A fitted model's guesses for possibly hypothetical materials (not first-principles results):

| Formula | Space group | Theory | Result |
|---|---|---|---|
| HfV$_{2}$P$_{4}$O$_{14}$ | P1 | ML-r²SCAN+U | hole mass 29 m_0 |
| C$_{13}$H$_{10}$N$_{4}$O | P$\bar{1}$ | ML-r²SCAN+rVV10 | hole mass 7 m_0 |
| sodium thallium samarium fluoride (NaTl$_{2}$SmF$_{6}$) | Fm$\bar{3}$m | ML-r²SCAN | hole mass 2.4 m_0 |
| potassium chloride (KCl) | Pm$\bar{3}$m | ML-r²SCAN+rVV10 | hole mass 1.6 m_0 |
| tetragonal Ru$_{2}$Ge$_{3}$ | - | ML-r²SCAN | hole mass 0.28 m_0 |
| Np$_{3}$Hf$_{2}$B$_{2}$O$_{13}$ | P$\bar{1}$ | ML-r²SCAN | hole mass 22 m_0 |
| C$_{10}$H$_{2}$Cl$_{4}$F$_{3}$NO$_{2}$ | P$\bar{1}$ | ML-r²SCAN+rVV10 | hole mass 7 m_0 |
| Sr2ZnCl6 | P21/c | ML-r²SCAN | hole mass 7 m_0 |
| MgAl2SiO6 | P2/c | an ML model of a calculation of effective masses (r²SCAN on HSE06's structure, without spin-orbit coupling) | average hole effective mass 4 m_0 |
| Ba2ZnMoO6 | P21/c | ML-r²SCAN | hole mass 2.1 m_0 |
| TlCs$_{3}$Te$_{2}$O$_{8}$ | P$\bar{3}$m1 | ML-r²SCAN | hole mass 2.7 m_0 |
| CsNiRhF6 | Imma | ML-r²SCAN+U | hole mass 5 m_0 |
| CaAg2SiTeSe3 | P1 | ML-r²SCAN+rVV10 | hole mass 0.4 m_0 |
| barium zinc fluoride (Ba$_{2}$Zn$_{3}$F$_{10}$) | C2/m | ML-r²SCAN | hole mass 6 m_0 |
| cesium rubidium francium hydride (Cs$_{3}$Rb$_{2}$FrH$_{6}$) | C2/m | ML-r²SCAN+rVV10 | hole mass 0.8 m_0 |
| cesium thallium lead chloride (CsTlPbCl$_{6}$) | P312 | ML-r²SCAN+rVV10 | hole mass 17 m_0 |